ML-r²SCAN+rVV10 predicts that Im-3m Ta(100) on P4/nmm LaOCl(001), fit 2 (remark: this method failed a lab check) has an interface separation energy of 0.7 J/m².